Estimates, from a fitted model

Columns: ML-estimated static dielectric constant; ML-estimated fundamental band gap [eV]
CaP₂ (P2₁/c, #14) 16.1 1.43
ordered Hf₀.₇₅Ti₀.₂₅O₂ 26.1 3.71
YTiVO₆ 17.5 2.84
Al2FeS4 10.4 1.93
K2Li5O8Tl3 11.7 2.48
Ba₃LiI₃Cl₄ 8.5 5.85
NdZn₂O₅ 12.9 3.61
Ba₁.₉₂La₀.₀₃₉₂Bi₀.₀₀₀₈Ce₀.₀₄FeGe₂O₇ 9.8 2.76